Estimated by a model fitted to DFT

* HfZrO4 (hafnium zirconate) in #7, (V_Hf–K_i) defect complex, an ordered alloy: ML-estimated HSE06 E_b ((V_Hf–K_i)′ from V_Hf′′ + K_i^{•}, positive = bound) 2.38 eV
* SiC (carborundum) in #186, diffusion of interstitial I, 4H, 1- charge state: estimated HSE06 migration barrier 1.3 eV
* HfO2 (hafnium dioxide) in #29, (P_Hf–Zr_Hf) defect complex: estimated HSE06 E_b (neutral defects, positive = bound) 0.06 eV
* β-Si3N4 in P63/m, Hf on Si's site next to a vacancy of N: ML-HSE06 (remark: shallow levels aren't counted) E(-/2-) - E_VBM 4.34 eV
* α-Al2O3 in R-3c, Cl on O's site next to interstitial Co: ML-predicted HSE06 E_b (neutral defects, positive = bound) 2.05 eV
* bixbyite indium sesquioxide in #206, (Li_In–Si_In) defect complex: estimated HSE06 (remark: shallow levels aren't counted) E(+/0) - E_VBM 0.97 eV
* wurtzite aluminium nitride, (Sr_Al–V_Al) defect complex: ML-estimated HSE06 (remark: shallow levels aren't counted) E(+/0) - E_VBM 1.21 eV
* wurtzite zinc monoxide, (Cl_O–Ga_O) defect complex: ML-predicted HSE06 E_b ((Cl_O–Ga_O)^{×} from Cl_O^{•} + Ga_O′, positive = bound) 0.61 eV
* alpha-quartz SiO2 in P3221, Ga on Si's site next to Sr on Si's site: estimated HSE06 (remark: shallow levels aren't counted) E(2+/+) - E_VBM 0.14 eV
* alpha-gallium mononitride, (Mn_Ga–Si_N) defect complex: surrogate HSE06 E_b ((Mn_Ga–Si_N)^{•••••} from Mn_Ga^{••} + Si_N^{•••}, positive = bound) 1.11 eV
* BeO in P63mc, Sc migration by the vacancy mechanism, wurtzite, on Be's site, paired with a vacancy of Be, charge -1: surrogate r2SCAN migration barrier 2.28 eV
* diamond (carbon), (Ge_C–Te_C) defect complex: ML-HSE06 (remark: shallow levels aren't counted) E(2+/+) - E_VBM 2.67 eV